Estimated by a model fitted to DFT

rhombohedral InSe (0001) grown on RbLuSe2 (0001) by estimated r²SCAN+rVV10 → work of separation (WoS) 0.27 J/m2
Sb (0001) deposited on IrSi (011) by estimated r²SCAN+rVV10 (remark: this method has passed no lab check, and failed one on pairs that react) → interfacial cleavage energy 0.97 J/m2
LaNi2 (100) grown on AlN (11-20) by estimated r²SCAN+rVV10 (remark: this method failed a lab check: work of separation) → work of separation (WoS) 2.28 J/m2
TaSe3 (10-2) grown on Mo3Ge (100) by estimated r²SCAN+rVV10 → work of separation (WoS) 2.17 J/m2
tetragonal MoO2 (100) grown on CrB4 (001) by estimated r²SCAN+rVV10 → work of separation (WoS) 2.89 J/m2
YGe (010) grown on Ni2B (110) by estimated r²SCAN+rVV10 → work of separation (WoS) 3.31 J/m2
Fm-3m TbAs(100) on Fm-3m TmN(100) by estimated r²SCAN+rVV10 (remark: this method failed a lab check: work of separation) → work of separation (WoS) 1.01 J/m2
Re(0001) on HfO2(110) (polar orthorhombic hafnia structure) by estimated r²SCAN+rVV10 (remark: this method failed a lab check: a work of adhesion's change between two substrates) → interfacial cleavage energy 1.9 J/m2
Ni(111) on SiC(10−10) (4H structure) by estimated r²SCAN+rVV10 (remark: this method failed its lab check) → interfacial cleavage energy 3.6 J/m2
I4/mcm Mo5Si3(110) on Immm LiC(011) by estimated r²SCAN+rVV10 (remark: this method failed a lab check: work of separation) → work of separation (WoS) 1.78 J/m2
HfRu (111) grown on Ga2AsP (001) [zincblende (100)] by estimated r²SCAN+rVV10 (remark: this method failed a lab check: work of separation) → work of separation (WoS) 3.39 J/m2
CoPt (100) grown on BaAg5 (11-21) by estimated r²SCAN+rVV10 → work of separation (WoS) 2.63 J/m2